Rough figures, taken from calculations and perturbed at random

crystal & symmetry & case & functional & remark & result \\
\hline
monoclinic HfO2 & P21/c & nearest-neighbor pair of a Nb atom occupying a Hf site and Lu on the Hf site & approximate HSE06 & - & (+1/0) level measured from the valence band maximum 0.33 eV \\
HfZrO4 & Pc & nearest-neighbour configuration of F at a site normally held by O and substitutional Sc on the Hf site, an ordered alloy & approximate HSE06 & - & location of ε(-1/-2) above the valence band edge 5.73 eV \\
β-Si3N4 & - & one C atom in place of a host N atom immediately neighbouring C substituting for Si & approximate HSE06 & - & position of the +3/+2 level above the VBM -0.07 eV \\
4H-SiC & P63mc & 1NN complex of O at a site normally held by C with the P-on-C substitution & approximate HSE06 & - & (+3/+1) level measured from the valence band maximum 1.24 eV \\
monoclinic ZrO2 & - & F_i interstitial beside substitutional silicon on the zirconium sublattice & approximate HSE06 & Si_Zr–F_i(+1) can rearrange into a lower defect; Si_Zr–F_i can rearrange into a lower defect; the host may rearrange around Si_Zr–F_i(+1); the host may rearrange around Si_Zr–F_i(+2) & +2/+1 charge-state transition energy above the VBM 0.39 eV \\
cubic Sc2O3 & - & Si in place of one Sc atom beside N substituting for O & approximate HSE06 & - & ε(+3/+2) − E_V 1.86 eV \\